Surrogate-model predictions

Compound & Functional & Remark & Work of separation [J/m^2] \\
\hline
Ta(110) [Im-3m]/ZrMo2(100) [Fd-3m] & ML-predicted r2SCAN+rVV10 & - & 4.52 \\
CuAl2(211) [I4/mcm]/MoO2(100) [P2_1/c] & ML-predicted r2SCAN+rVV10 & - & 1.81 \\
Mo2B(211) [I4/mcm]/LaZn(110) [Pm-3m] & ML-predicted r2SCAN+rVV10 & - & 3.13 \\
Sr3P4(100) [Fdd2]/KZnF3(100) [Pm-3m] & ML-predicted r2SCAN+rVV10 & - & 1.1 \\
MgPdF6(01-12) [R-3]/InBO3(10-11) [R-3c] & ML-predicted r2SCAN+rVV10 & - & 0.81 \\
M′-fergusonite-structured YTaO4(−111)–Ag(111) interface & ML-predicted r2SCAN+rVV10 & this method failed a lab check: a work of adhesion's change between two substrates & 0.6 \\
P63/mmc Zr(0001) on P4/mmm PdHg(110) & ML-predicted r2SCAN+rVV10 & - & 3.39 \\
IrGe4(0001) [P3_121]/NbBO4(100) [I4_1/amd] & ML-predicted r2SCAN+rVV10 & this method failed a lab check: work of separation & 1.02 \\
Pm-3m RbAu(110) on C2/m Ga2O3(100) & ML-predicted r2SCAN+rVV10 & - & 0.69 \\
CuNbO3(110) [C2/m]/Ca4Sb2O(001) [I4/mmm] & ML-predicted r2SCAN+rVV10 & - & 0.97 \\
PbSe(111) [Fm-3m]/Al5C3N(0001) [P6_3/mmc] & ML-predicted r2SCAN+rVV10 & - & 0.42 \\
P21/c Ba2TiO4(001) on Pm-3m SrTiO3(100) & ML-predicted r2SCAN+rVV10 & - & 1.33 \\
GdSb(100) [Fm-3m]/TaB(010) [Cmcm] & ML-predicted r2SCAN+rVV10 & - & 2.94 \\
Pt2Ge3(100) [Pnma]/NiF2(110) [P4_2/mnm] & ML-predicted r2SCAN+rVV10 & this method failed a lab check: work of separation & 0.81 \\
rock salt-structured VN(001)–Ce(001) interface & ML-predicted r2SCAN+rVV10 & this method has passed no lab check, and failed one on pairs that react & 2.51 \\
TiSi2(010) (C49 type)–Os(0001) interface & ML-predicted r2SCAN+rVV10 & this method has passed no lab check, and failed one on pairs that react & 4.54 \\
Al2O3(01−12) (corundum type)–Be(0001) interface & ML-predicted r2SCAN+rVV10 & this method failed a lab check: a work of adhesion's change between two substrates & 1.19 \\
V3Ge(100) [Pm-3n]/TaSb2(10-1) [C2/m] & ML-predicted r2SCAN+rVV10 & - & 2.26 \\
HfO2(100) [P4_2/nmc]/ZrO2(110) [Fm-3m] & ML-predicted r2SCAN+rVV10 & - & 3.72 \\
CuSe2(101) [Pnnm]/AlB2(10-11) [P6/mmm] & ML-predicted r2SCAN+rVV10 & - & 1.45 \\
ZrRu(100) [Pm-3m]/AcH2(110) [Fm-3m] & ML-predicted r2SCAN+rVV10 & - & 2.39 \\
SrBi2O4(100) [C2/m]/Th3P4(110) [I-43d] & ML-predicted r2SCAN+rVV10 & - & 0.76 \\
TiSe(10-10) [P6_3/mmc]/Tl2PtCl6(100) [Fm-3m] & ML-predicted r2SCAN+rVV10 & this method failed a lab check: work of separation & 0.46 \\
WSi2(001) [I4/mmm]/AuSn4(001) [Ccce] & ML-predicted r2SCAN+rVV10 & - & 1.54 \\